Machine-learning estimates, not calculations

compound & theory & remark & ideal work of separation [J m⁻²] \\
\hline
Cu(111)/tetragonal PbTiO$_{3}$(210) interface & surrogate r2SCAN+rVV10 & this method failed a lab check: work of separation & 1.2 \\
V(110)/NiGe(210) (MnP type) interface & surrogate r2SCAN+rVV10 & this method has passed no lab check, and failed one on pairs that react & 3.84 \\
LaMg$_{3}$(111)/TlF(001) interface & surrogate r2SCAN+rVV10 & this method failed a lab check: work of separation & 1.64 \\
P63/mmc Mg(10-10) on I4/mmm TiGa3(001) & surrogate r2SCAN+rVV10 & - & 2.03 \\
ThN(100)/SnSb$_{2}$Te$_{4}$(0001) interface & surrogate r2SCAN+rVV10 & this method failed a lab check: work of separation & 1.39 \\
B$_{6}$O(01$\bar{1}$2)/cubic BN(100) interface & surrogate r2SCAN+rVV10 & - & 4.1 \\
LaCu$_{2}$(10$\bar{1}$1)/triclinic HfZrO$_{4}$(101) [baddeleyite (-101)] interface & surrogate r2SCAN+rVV10 & this method failed a lab check: work of separation & 1.74 \\
Nb$_{2}$C(100)/AlTi$_{4}$N$_{3}$(0001) interface & surrogate r2SCAN+rVV10 & - & 3.62 \\